| Compound | Method | Remark | Electron barrier height [eV] |
|---|---|---|---|
| cubic NaF (100) covered by orthorhombic PtGe2 (101) | ML-r2SCAN+rVV10 with HSE06 band edges | this method failed a lab check | 3.86 |